These calculated values have been blurred a little, so none is exact

Sn on Ga's site next to a vacancy of Ga in β-Ga2O3 was studied in approximate HSE06 (remark: Sn_Ga–v_Ga can rearrange into a lower defect; the host may rearrange around v_Ga(-2); v_Ga can rearrange into a lower defect), where its binding energy (positive if they attract) (Fermi level at mid-gap) equals 1.45 eV.
A vacancy of Cd next to a vacancy of Cd in zinc-blende CdTe was studied in approximate HSE06 (remark: v_Cd–v_Cd can rearrange into a lower defect), where its binding energy of the pair in charge state -2 equals 0.66 eV.